Output of a DFT surrogate for real and hypothetical materials (not first-principles results)

Compound & Method & Remark & Work of separation [J/m²] \\
\hline
Pbcn V2C(110) on P4/mmm MnIr(101) & ML-r2SCAN+rVV10 & this method failed a lab check & 4.75 \\